Approximate values from a learned model for possibly hypothetical materials (not simulated directly).

At the ML-r²SCAN+rVV10 and r²SCAN level, AuThBaSe3 [Cmcm, #63] shows an electron Fröhlich parameter α_e of 1.7.
According to ML-r2SCAN meta-GGA, InNi2Si [P63/mmc, #194] has a reflectance at the dip minimum of 42 %.
At the ML-r2SCAN meta-GGA level, BaLaPd2Al2 [P-3m1] shows a T_D of 160 K.
According to ML-r²SCAN+rVV10 with HSE06 band edges, PbZrO3(100) with a CdAs2(100) overlayer has a conduction-band offset (CdAs2 minus PbZrO3) of -1.5 eV.
According to ML-r2SCAN meta-GGA, NiHf4Si [P4/mcc, #124] has an interband imaginary permittivity ε″ at 0.75 eV of 56.
At the ML-r²SCAN+rVV10 level, ErS8 [C2/c, #15] (remark: 4f levels left out) shows a predicted min. direct gap of 1.5 eV.
At the ML-r²SCAN with spin–orbit coupling level, Sn2Ag3Cd2LiBr12 [R-3m, #166] shows a valence-band spin splitting of 0.0 meV.
According to ML-r2SCAN meta-GGA, Mg2Ba [C2/m, #12] has a minimum unscreened plasma energy over polarizations of 2.3 eV.
At the ML-r2SCAN meta-GGA level, CuPdO2 [P63/mmc] shows a m_h* (∥ c) of 2.4 m0.
At the ML-r²SCAN+rVV10 level, SnPdS3 [C2/m, #12] shows an elastic modulus (E) of 35 GPa.
According to ML-r2SCAN meta-GGA, TaNiSrAl [I-4m2] has an interband imaginary permittivity ε″ at 1.5 eV of 21.
At the ML-r2SCAN meta-GGA level, BaMnSbF [P4/nmm] shows a highest long-wavelength LO phonon frequency ω_LO of 294 cm-1.